Output of a DFT surrogate for possibly hypothetical materials

crystal  space group  method  refractive index n_c at 589 nm
RbCu2Ga3O6  R-3m  ML-r2SCAN shifted to the HSE06 gap  1.99